Approximate values: calculated results with some random noise added.

If you need the conduction band offset (GaSe relative to SnS2) for GaSe on SnS2, approximate r2SCAN+rVV10 with HSE06 band edges gives 1.97 eV.
Within the approximate r2SCAN+rVV10 with HSE06 band edges approximation, the conduction band offset (In2Se3-tet relative to MgPSe3) for 1L-In2Se3-tet/1L-MgPSe3 takes the value -0.64 eV.
For a vacancy on the Ga sublattice in monoclinic Ga2O3 (remark: the host may rearrange around v_Ga(-2); v_Ga can rearrange into a lower defect), the charge-state transition level (−/2−) referenced to the VBM expected from approximate PBE0 is 2.2 eV.
Checked the approximate HSE binding energy of the complex (> 0 is attractive) for (Se(Si)-Zn(Si))⁺ from Se(Si)²⁺ + Zn(Si)⁻ for Se on Si's site next to Zn on Si's site in diamond cubic Si (Fd-3m) and got about 1.8 eV.
In approximate HSE, the binding energy of the complex (> 0 is attractive) for neutral pair from neutral constituents associated with B on Al's site next to a vacancy of N in wurtzite AlN (P63mc) (remark: B_Al–v_N can rearrange into a lower defect) is 1.3 eV.
Result for CuAu(101) on Hf-ended SrHfO3(010) (orthorhombic perovskite structure), approximate r2SCAN+rVV10 with HSE06 band edges level, n-type Schottky barrier: about 2.94 eV.
We consider a defect pair of O-site F and an O-on-N antisite in Si2N2O (Cmc21), for which the approximate PBE0 binding energy of the complex (> 0 is attractive) for (F(O)-O(N))²⁺ from F(O)⁺ + O(N)⁺ is about -1.03 eV.
